| Compound | Space group | System | Method | Remark | (0/+) CTL above the VBM [eV] |
|---|---|---|---|---|---|
| Li2SnS3 | P-1 | interstitial Sn | ML-r²SCAN+rVV10 with HSE06 band edges | further charges may be stable | 1.9 |
| SnSiO4 | I41/amd | Sb on Sn's site | ML-hybrid DFT (HSE06) | further charges may be stable | 3.9 |
| tetragonal HgP₂ | P4₃2₁2 | P antisite on the Hg site | ML-r²SCAN with HSE06 band edges | further charges may be stable | 1.0 |
| rhombohedral Cd₄ZnTe₅ | R3m | Te antisite on the Zn site | ML-DD-RSH-CAM | further charges may be stable | 0.4 |
| ZnSnSbP | I212121 | Ba on Zn's site | ML-hybrid DFT (HSE06) | further charges may be stable | 0.1 |
| tetragonal yttrium sulfofluoride (YSF) | P4/nmm | Zr at the Y position | ML-r²SCAN with HSE06 band edges | further charges may be stable | 2.1 |
| tetragonal MgCd₄Te₅ | I4̄m2 | Cd self-interstitial | ML-r²SCAN+rVV10 with HSE06 band edges | further charges may be stable | 1.6 |
| trigonal MgZn₄S₅ | P3m1 | Al at the Mg position | ML-r²SCAN with HSE06 band edges | further charges may be stable | 3.4 |
| tetragonal Cu₂MgGeTe₄ | I4̄2m | Co at the Cu position | ML-r²SCAN+rVV10 with HSE06 band edges | further charges may be stable | 0.5 |
| trigonal Mo₂SeS₃ | P3m1 | F at the S position | ML-hybrid DFT (HSE06) | further charges may be stable | 0.6 |
| N19H20O | Cmc21 | H vacancy | ML-hybrid DFT (HSE06) | further charges may be stable | 1.0 |
| orthorhombic Pb₃ZrTi₂O₉ | Pmm2 | Ti vacancy | ML-r²SCAN with HSE06 band edges | further charges may be stable | 0.2 |
| monoclinic Ga₂Si₂O₇ | P2₁/c | Mg at the Ga position | ML-r²SCAN with HSE06 band edges | further charges may be stable | 0.5 |
| monoclinic Cu₂CdSnSe₃S | Cm | Sm at the Cd position | ML-r²SCAN with HSE06 band edges | further charges may be stable; 4f levels left out | 0.7 |
| rhombohedral Li₄TaNb₃O₁₂ | R3 | W at the Ta position | ML-hybrid DFT (HSE06) | further charges may be stable | 4.2 |
| rhombohedral CsKAsP | R3m | Se at the P position | ML-r²SCAN+rVV10 with HSE06 band edges | further charges may be stable | 0.4 |
| orthorhombic strontium sulphate (SrSO₄) | Pnma | F at the O position | ML-r²SCAN with HSE06 band edges | further charges may be stable | 3.5 |
| hexagonal Y₃CuO₅ | P6₃/mmc | S at the O position | ML-hybrid DFT (HSE06) | further charges may be stable | 0.5 |
| triclinic C₁₀H₁₀BrNS | P1̄ | N antisite on the H site | ML-hybrid DFT (HSE06) | further charges may be stable | 0.2 |
| AuGeAs | C2 | interstitial H | ML-DD-RSH-CAM | further charges may be stable | 0.4 |
| cubic hafnium oxysulfide (HfOS) | P2₁3 | Cl at the S position | ML-hybrid DFT (HSE06) | further charges may be stable | 3.9 |
| monoclinic BaSc₂ZnS₅ | C2/m | Sc antisite on the Ba site | ML-DD-RSH-CAM | further charges may be stable | 2.4 |
| MgAl2SiN4 | I-42m | Nb on Si's site | ML-hybrid DFT (HSE06) | further charges may be stable | 3.5 |
| SbNF2 | Cmc21 | N on F's site | ML-r²SCAN+rVV10 with HSE06 band edges | further charges may be stable | 1.4 |
| Ba2Zn3SeS4 | I-4m2 | Se on S's site | ML-r²SCAN with HSE06 band edges | further charges may be stable | 0.1 |
| BaSr4O5 | R-3m | Ba vacancy | ML-r²SCAN with HSE06 band edges | further charges may be stable | 0.5 |
| cubic In₃GaSb₄ | P4̄3m | Sb self-interstitial | ML-r²SCAN+rVV10 with HSE06 band edges | further charges may be stable | 0.3 |
| Cd2GeP4 | Pnma | S on P's site | ML-r²SCAN with HSE06 band edges | further charges may be stable | 1.2 |
| tetragonal LiCuO | I4/mmm | Zn at the Cu position | ML-r²SCAN with HSE06 band edges | further charges may be stable | 1.5 |
| orthorhombic manganese(II) tellurite (MnTeO₃) | Pnma | Mn self-interstitial | ML-r²SCAN with HSE06 band edges | further charges may be stable | 2.5 |
| tetragonal Y₂Pt₂HSb | I4̄2d | Sb vacancy | ML-hybrid DFT (HSE06) | further charges may be stable | 0.5 |
| monoclinic KNaCuP | P2₁/m | K self-interstitial | ML-r²SCAN with HSE06 band edges | further charges may be stable | 1.5 |